According to ML-r²SCAN, cubic Ag₃KNiThZn₄ (space group F-43m, cubic) has a plasma energy ħω_p of 4.17 eV. According to ML-r²SCAN, La6Fe3NiIr14 (space group P-1) has a plasma energy ħω_p of 1.87 eV. According to ML-r²SCAN, tetragonal FeHf₄Pd₃ (space group P4/mmm, tetragonal) has a plasma energy ħω_p of 4.55 eV. According to ML-r²SCAN, orthorhombic Al₄LuNi (space group Cmcm, orthorhombic) has a plasma energy ħω_p of 4.55 eV. According to ML-r²SCAN, NbZn2Al (space group P4/mmm) has a plasma energy ħω_p of 4.94 eV. At the ML-r²SCAN level, tetragonal AuInMgSc (space group P4mm, tetragonal) shows a plasma energy ħω_p of 5.19 eV. According to ML-r²SCAN, LuPt2 (space group I4/mmm) has a plasma energy ħω_p of 5.29 eV. At the ML-r²SCAN level, tetragonal Ca₄CuIn (space group P4/mmm, tetragonal) shows a plasma energy ħω_p of 3.90 eV.